Estimates, from a fitted model

We take the ML-estimated highest phonon frequency of R3 K2MnTeO6 to be 733 cm-1.
We take the ML-estimated highest phonon frequency of Rb₃HSe to be 667 cm-1.
We take the ML-estimated ionisation potential of AlSeI₇ to be 6.1 eV.
We take the ML-estimated formation enthalpy of K₂WO₃ (P2₁/c) to be -2.16 eV/atom.